In place of calculations or measurements, all entries below give a machine-learned model's estimate of what the named method would yield. Some random noise has been added.

For the capture energy (drop in energy on adding one neutral interstitial to the neutral cluster) of Li at an interstitial site attached to a monovacancy with three P substituted in its first shell in Ge (Fd-3m), estimated HSE06 yields 2.8 eV.
For the relaxed work of separation for the Pd(001)/ZnO(10-10) (wurtzite structure) junction incorporating 0.55 ML of S (remark: not checked against measurements), the estimated r2SCAN value is 0.3 J/m2.
System: one Pt atom in an interstitial position placed at the Hf3Ge2-on-Ge(110) interface (remark: an idealized interface); functional: estimated r2SCAN; dopant segregation energy: -2.33 eV.
For a system consisting of Zr at a site normally held by C as a nearest neighbour of substitutional Na in diamond, the estimated HSE06 pair binding strength (energy by which the neutral pair lies below its separate neutral constituents) is 5.04 eV.
The table lists the estimated r2SCAN segregation energy (energy change on moving the dopant from inside the semiconductor to its most stable interface site) for the C interstitial in the interfacial region of NbAl3/Si(111) (remark: an idealized interface) as about -2.7 eV.
What does estimated HSE06 give for the pairwise binding energy of Cu2O (Pn-3m) containing Sb substituting for O and an interstitial H atom as nearest neighbours (remark: all defects neutral)? 1.3 eV.
Modelling a complex of the Zn_i defect and an extra N atom between lattice sites at nearest-neighbour separation in bulk 2H-MoS2 (remark: all defects neutral) with estimated HSE06, one finds that the pairwise binding energy is 2.4 eV.
With exchange and correlation described by estimated HSE06, the pair binding strength (energy by which the neutral pair lies below its separate neutral constituents) for anatase TiO2 containing a single Au interstitial and interstitial Ni as nearest neighbours is 1.24 eV.
Question: For Pt on the Si sublattice next to an extra Pd atom between lattice sites in SiGe (F-43m), what is the binding energy (drop in energy from two distant neutral defects to one neutral pair) in estimated HSE06? Answer: 1.7 eV.
When one Ta atom in an interstitial position at the boundary between Si(111) and a film of PdCoO2 (delafossite) (remark: an idealized interface) is treated with estimated r2SCAN, the dopant segregation energy (positive if the dopant prefers the semiconductor interior to every interface site) is about -2.3 eV.
The table lists the estimated HSE06 neutral-pair binding energy for S on the Ge sublattice immediately neighbouring Hf on the Ge sublattice in SiGe, ordered as zinc blende (the real alloy is random) as 0.98 eV.
